According to ML-r2SCAN+rVV10 with HSE06 band edges, Tl(0001) deposited on β-YF3-type YF3(111) has an electron barrier of 3.65 eV.

According to ML-r²SCAN, cubic Al3Ca(221) (space group Pm-3m, No. 221) has a work function of 3.43 eV.

According to ML-r²SCAN, tetragonal Ge2Pt7Sc (space group I4/mmm, No. 139) has a predicted band gap of 0.00 eV.

According to ML-r2SCAN+rVV10, P4/mmm MnPt(110) on Fm-3m CaTe(100) (remark: this method failed a lab check) has a work of separation of 1.35 J/m².

According to ML-r²SCAN, orthorhombic GaHfTc(011) (space group Imma, No. 74) has a surface energy of 2.11 J/m2.

At the ML-r2SCAN+rVV10 with HSE06 band edges level, a cubic VH2(110) contact on cubic CaF2(110) (remark: this method failed a lab check) shows an electron barrier of 2.73 eV.

According to ML-r2SCAN+rVV10 with HSE06 band edges, a niobium dopant on a tungsten site in monoclinic O8P2W (space group C2/m, No. 12) (in the growth that favours it most) (remark: further charges may be stable) has a formation energy with Fermi level in mid gap of 1.67 eV.

According to ML-r2SCAN+rVV10, monoclinic BeN2Sn (space group P21, No. 4) has a predicted band gap of 1.66 eV.

According to ML-r2SCAN+rVV10, the hexagonal VB2(10-12)/monoclinic Te2O5(001) interface (remark: this method failed a lab check) has a work of separation of 2.82 J/m².

According to an ML model of a dielectric-dependent hybrid + spin-orbit coupling, NaTaO3/K0.5Na0.5NbO3 on KTaO3(001) (remark: this method failed a lab check) has an electron barrier from the first layer into the second of -0.89 eV.

According to ML-r²SCAN, orthorhombic Al7LaNi5 (space group Imm2, No. 44) has a predicted band gap of 0.00 eV.

According to ML-HSE06 + spin-orbit coupling, the interface of InAlP (In fraction 0.25) with Si (substrate: GaAs(110)) (remark: this method failed a lab check) has a hole barrier from the first layer into the second of -0.71 eV.

At the ML-HSE06 level, triclinic LuMn3NiO20Te6 (space group P-1, No. 2) shows a predicted band gap of 3.21 eV.

At the ML-r²SCAN level, monoclinic Cu2HfSe3(010) (space group C2/m, No. 12) shows an ionization energy of 5.27 eV.

According to ML-r2SCAN+rVV10, amorphous Si82H18 at 1.882 g/cm³ (remark: a learned potential made the glass) has a Young's modulus of 71 GPa.

According to ML-r²SCAN, Cd and Li on each other's sites in Li2CdGeSe4 (space group I-42m) (charge: 0) has an energy to exchange two nearby atoms of 0.33 eV.